At the ML-r2SCAN meta-GGA level, Yb3TlO6 (Aea2) (temperature: 300) shows a r2SCAN-BTE orientationally averaged lattice thermal conductivity at 300 K in the isotopically pure limit of 4 W m⁻¹ K⁻¹.

According to ML-r2SCAN+U, Sr₄CrCO₈ (C2/m, No. 12) (absolute temperature 300 K) has a κ_L (isotopically pure) of 2.1 W m⁻¹ K⁻¹.

At the ML-r2SCAN+rVV10 level, ZnBeSe₂ (Cmmm, No. 65) (absolute temperature 300 K) shows a κ_L (isotopically pure) of 18 W m⁻¹ K⁻¹.

At the ML-r2SCAN+rVV10 level, BaSi₂BiTe₄ (R3̄, No. 148) (temperature: 300) shows a r2SCAN-BTE orientationally averaged lattice thermal conductivity at 300 K in the isotopically pure limit of 0.6 W m⁻¹ K⁻¹.

At the ML-r2SCAN meta-GGA level, RaAlSi₄O₃N₅ (Cmc2₁, No. 36) (absolute temperature 300 K) shows a κ_L (isotopically pure) of 4 W m⁻¹ K⁻¹.

According to ML-r2SCAN+rVV10, Ba2CaAs2 (Cmc21) (at 300 K) has a κ_L (isotopically pure) of 1.5 W m⁻¹ K⁻¹.

According to ML-r2SCAN meta-GGA, LaYZr₂O₇ (Imma, No. 74) (temperature: 300) has a r2SCAN-BTE orientationally averaged lattice thermal conductivity at 300 K in the isotopically pure limit of 1.6 W m⁻¹ K⁻¹.

According to ML-r2SCAN+U, VIn10Co3O21 (P1) (at 300 K) has a κ_L (isotopically pure) of 7 W m⁻¹ K⁻¹.